Machine-learning estimates, not calculations

Q: What does ML-estimated HSE06 give for a B–Sc defect pair (B_Si–Sc_C) in 3C-SiC [F-43m]?
A: The binding energy for neutral defects (positive = bound) is 3.15 eV.

Q: What does ML-estimated HSE06 give for a Ge–Cu defect pair (Ge_Al–Cu_i) in alpha-Al2O3 (remark: shallow levels aren't counted)?
A: The trap depth E_c − E_t (+2/0) is 3.24 eV.

Task: estimate the ML-predicted HSE06 result for a Na–Sn defect pair (Na_Hf–Sn_Hf) in monoclinic HfO2 [P2_1/c].
Answer: binding energy for Na_Hf^{-3} + Sn_Hf^{-2} -> (Na_Hf-Sn_Hf)^{-5} (positive = bound) -0.96 eV

Task: estimate the estimated r²SCAN result for Co migration by the interstitial mechanism in ZrO2 [P21/c] (monoclinic, charge +3).
Answer: migration barrier 3.45 eV

Q: What does ML-predicted HSE06 give for a Br–Y defect pair (Br_O–Y_Si) in α-quartz SiO2?
A: The binding energy for Br_O^{+1} + Y_Si^{-1} -> (Br_O-Y_Si)^{0} (positive = bound) is 2.18 eV.